Estimated by a model fitted to DFT

Pnma PtGe(101) on R-3m LiPb(11-20) was studied in estimated r2SCAN+rVV10, where its W_sep equals 1.67 J/m².

Within estimated r2SCAN+rVV10, cubic AgCl (100) grown on trigonal Er2O2Se (01-11) is found to have a W_sep of 0.83 J/m².

Within estimated r2SCAN+rVV10, I4/mmm WSi2(110) on P-3m1 Mg3Sb2(10-11) (remark: this method failed a lab check: work of separation) is found to have a W_sep of 1.54 J/m².

a film of Pt3Sn (111) on SiC (110) (zinc blende structure) was studied in estimated r2SCAN+rVV10 (remark: this method failed its lab check), where its W_sep equals 3.28 J/m².

cubic LaZn (111) grown on rhombohedral Ca2AsI (0001) was studied in estimated r2SCAN+rVV10 (remark: this method failed a lab check: work of separation), where its W_sep equals 0.63 J/m².

trigonal CaMg2N2 (0001) grown on tetragonal Ba2ZnN2 (001) was studied in estimated r2SCAN+rVV10, where its W_sep equals 0.8 J/m².

orthorhombic Ru2Si (010) grown on hexagonal TiB2 (0001) was studied in estimated r2SCAN+rVV10, where its W_sep equals 6.04 J/m².

cubic MgAu (110) grown on trigonal SiO2 (10-11) was studied in estimated r2SCAN+rVV10 (remark: this method failed a lab check: work of separation), where its W_sep equals 2.18 J/m².

Within estimated r2SCAN+rVV10, cubic PbSe (111) grown on hexagonal MoSe2 (0001) is found to have a W_sep of 0.28 J/m².

cubic V3Ge (110) grown on monoclinic GdNbO4 (110) was studied in estimated r2SCAN+rVV10 (remark: this method failed a lab check: work of separation), where its W_sep equals 2.04 J/m².

cubic HoRh (110) grown on hexagonal MoP (10-10) was studied in estimated r2SCAN+rVV10, where its W_sep equals 3.42 J/m².

Within estimated r2SCAN+rVV10, tetragonal Mo2B (001) grown on TiO2 (112) [I4_1/amd] (remark: this method failed a lab check: work of separation) is found to have a W_sep of 2.37 J/m².

P-3m1 SrMg2Sb2(10-11) on C2/c SnNb2O6(001) was studied in estimated r2SCAN+rVV10, where its W_sep equals 1.07 J/m².

hexagonal Ti3SiC2 (0001) grown on rhombohedral KBrO3 (11-20) was studied in estimated r2SCAN+rVV10 (remark: this method failed a lab check: work of separation), where its W_sep equals 7.97 J/m².

Within estimated r2SCAN+rVV10, orthorhombic HfSi2 (010) grown on tetragonal ZnSiAs2 (100) (remark: this method failed a lab check: work of separation) is found to have a W_sep of 1.75 J/m².

Within estimated r2SCAN+rVV10, tetragonal HfSiS (001) grown on tetragonal TeO2 (100) (remark: this method failed a lab check: work of separation) is found to have a W_sep of 0.24 J/m².

Within estimated r2SCAN+rVV10, cubic ZrN (100) grown on orthorhombic YCuS2 (100) (remark: this method failed a lab check: work of separation) is found to have a W_sep of 0.98 J/m².

Within estimated r2SCAN+rVV10, Pm-3m SrTl(100) on P63mc BeO(11-20) (remark: this method failed a lab check: work of separation) is found to have a W_sep of 0.7 J/m².

Within estimated r2SCAN+rVV10, P63/mmc Ti2GaN(0001) on I4/mmm HfH2(101) is found to have a W_sep of 3.49 J/m².

hexagonal ZrTe (10-11) grown on orthorhombic CdP2 (100) was studied in estimated r2SCAN+rVV10 (remark: this method failed a lab check: work of separation), where its W_sep equals 1.56 J/m².

cubic LiTl (100) grown on orthorhombic AlInN2 (010) [wurtzite (10-10)] was studied in estimated r2SCAN+rVV10 (remark: this method failed a lab check: work of separation), where its W_sep equals 1.93 J/m².

Within estimated r2SCAN+rVV10, monoclinic MgMoO4 (110) grown on tetragonal AgGaSe2 (110) is found to have a W_sep of 0.37 J/m².

hexagonal Tc (10-10) grown on cubic Cu (100) was studied in estimated r2SCAN+rVV10, where its W_sep equals 3.83 J/m².

Within estimated r2SCAN+rVV10, orthorhombic NiGe (011) grown on hexagonal NiSb (0001) is found to have a W_sep of 2.91 J/m².